# Predictions of a model fitted to DFT for materials that may not exist (not simulated directly)

interface of GaAs0.625Sb0.375 with Al0.25Ga0.75As0.375P0.625 on a (001) AlAs substrate by ML-HSE06+SOC -> predicted band gap Eg of Al0.25Ga0.75As0.375P0.625 1.8 eV
interface of Al0.1875Ga0.8125As with MgS on a (001) InP substrate by ML-HSE06+SOC -> predicted band gap Eg of MgS 4.0 eV
interface of In0.5Ga0.5P0.9375Sb0.0625 with Zn0.1875Cd0.3125Mg0.5S on a (001) ZnSe substrate by ML-HSE06+SOC -> predicted band gap Eg of Zn0.1875Cd0.3125Mg0.5S 3.4 eV
interface of In0.0625Al0.125Ga0.8125N with Al0.5Ga0.5N on a (0001) AlN substrate by ML-HSE06+SOC -> predicted band gap Eg of Al0.5Ga0.5N 4.4 eV
interface of In0.125Ga0.875As0.625P0.375 with Zn0.875Cd0.125S0.5Te0.5 on a (110) GaAs substrate by ML-HSE06+SOC -> predicted band gap Eg of Zn0.875Cd0.125S0.5Te0.5 2.0 eV
Al0.0625Ga0.9375As0.1875Sb0.8125/In0.3125Ga0.6875As0.25Sb0.75 on Al0.1875Ga0.8125Sb(001) by ML-HSE06+SOC -> predicted band gap Eg of In0.3125Ga0.6875As0.25Sb0.75 0.27 eV
interface of In0.25Al0.375Ga0.375N with In0.0625Al0.0625Ga0.875N on a (0001) ZnO substrate by ML-HSE06+SOC -> predicted band gap Eg of In0.0625Al0.0625Ga0.875N 3.0 eV
interface of InAs0.5P0.5 with In0.1875Al0.8125As0.4375Sb0.5625 on a (001) InP substrate by ML-HSE06+SOC -> predicted band gap Eg of In0.1875Al0.8125As0.4375Sb0.5625 1.4 eV
interface of In0.0625Ga0.9375As with AlSb on a (001) Hg0.0625Cd0.9375S substrate by ML-HSE06+SOC -> predicted band gap Eg of AlSb 1.1 eV
interface of In0.8125Al0.1875As with ZnSe on a (001) Zn0.25Cd0.75Se substrate by ML-HSE06+SOC -> predicted band gap Eg of ZnSe 1.7 eV
interface of GaAs0.4375Sb0.5625 with In0.0625Ga0.9375Sb on a (110) InP substrate by ML-HSE06+SOC -> predicted band gap Eg of In0.0625Ga0.9375Sb 0.49 eV
interface of AlAs0.375P0.625 with In0.125Al0.875As on a (001) GaAs substrate by ML-HSE06+SOC -> predicted band gap Eg of In0.125Al0.875As 1.9 eV